Values estimated by a neural network (not simulated directly)

We ran ML-r2SCAN meta-GGA on tetragonal Sr4Sn3O10 (I4/mmm, no. 139) (remark: without LO-TO splitting) and found that its top zone-centre optical mode is 765 1/cm. When monolayer PdS2 on Ir(111) is calculated with ML-r²SCAN+rVV10, the work of separation without relaxation is 1.95 J/m^2. When the SiGe(100)–MgB2 interface is calculated with ML-r²SCAN with HSE06 band edges (remark: this method failed a lab check), the Schottky barrier Φ_n is 0.56 eV. When vacancy-mediated nitrogen self-diffusion in tetragonal Sr2LaInN (P4/mmm, no. 123) (path: the easiest) is calculated with ML-r²SCAN on a learned potential's paths, the migration energy ΔE_m is 1.87 eV. We ran ML-HSE06 hybrid DFT on rhombohedral InCr3(BO3)4 (R32, no. 155) and found that its estimated band gap is 4.47 eV. When Ni17Sb2As5 (Fd-3m) is calculated with ML-r2SCAN meta-GGA, the ΔE_f is -0.19 eV per atom. When orthorhombic Ba2MnN4 (Pnma, no. 62) is calculated with ML-r²SCAN+rVV10, the modulus of rigidity (G) is 36.6 GPa. We ran ML-r²SCAN+rVV10 on hexagonal PbI2(0001) [4H polytype] deposited on tetragonal CuInSe2(110) (remark: this method failed a lab check) and found that its work per unit area to separate the interface into two free surfaces is 0.19 J/m^2. We ran ML-DD-RSH-CAM on a phosphorus monovacancy in triclinic Na3Ca3InP4 (P1, no. 1) (remark: further charges may be stable) and found that its transition level ε(0/-) measured from the VBM is 1.84 eV. We ran ML-r²SCAN on a learned potential's paths on vacancy-mediated germanium self-diffusion in tetragonal Mn2Cu3SnGe2 (I-4m2, no. 119) (path: the easiest) and found that its migration energy ΔE_m is 0.87 eV. We ran ML-r²SCAN+rVV10 on Ca2Al6P11Se6S27 (P-1) (remark: without LO-TO splitting) and found that its top zone-centre optical mode is 617 1/cm. We ran ML-r²SCAN+rVV10 on a neutral silver monovacancy in monoclinic AgSe2 (C2/m, no. 12) (Ag-rich) and found that its formation enthalpy is 0.57 eV. We ran ML-r2SCAN meta-GGA on rhombohedral Ba4VO6 (R-3c, no. 167) and found that its electron band mass is 4.4 m_e. When orthorhombic CsSmMgSe3 (Cmcm, no. 63) is calculated with ML-r2SCAN meta-GGA, the electron band mass is 0.69 m_e. When Ba9Sr2Si4O19 (I4mm) is calculated with ML-r2SCAN meta-GGA, the m_h* is 3.7 m_e. We ran ML-r2SCAN meta-GGA on a-SiO2/(La,W)O_x/a-HfO2 (interlayer with La:W = 50:50 and 10.9×10¹⁴ cations cm⁻²) (remark: a learned potential made the glass; this method failed a lab check; the HfO2 is largely crystalline) and found that its ΔV_T is -0.418 V. We ran ML-HSE06 + SOC on the interface of In0.125Al0.375Ga0.5N with In0.1875Al0.375Ga0.4375N (substrate: GaN(0001)) (remark: this method failed a lab check) and found that its ΔE_v (first layer relative to the second layer) is -0.06 eV. We ran ML-r2SCAN meta-GGA on MnFeRh4SnAu (P4/mmm) and found that its K_0 is 197 GPa. When trigonal Sr3BiSb3Te9Rh16 (P31m, no. 157) is calculated with ML-r2SCAN meta-GGA, the plasma frequency is 2.49 eV. When Ra2NF8 (Cm) is calculated with ML-r2SCAN meta-GGA, the estimated band gap is 1.19 eV. When a (010)-oriented orthorhombic MgBeGe2N4 surface (Pmn2_1, no. 31) is calculated with ML-r2SCAN meta-GGA, the ionization energy is 5.49 eV. When a (111)-oriented orthorhombic LaGdS3 surface (Ibca, no. 73) is calculated with ML-r2SCAN meta-GGA, the ionization energy is 5.70 eV. We ran ML-r2SCAN meta-GGA on trigonal LaRhTeO6 (P-31c, no. 163) and found that its ion-clamped dielectric constant is 4.55. We ran ML-r²SCAN+rVV10 on amorphous Zn31.7Ga8.1Ge5.4O54.8 (remark: a learned potential made the glass) and found that its energy of formation is -1.68 eV per atom.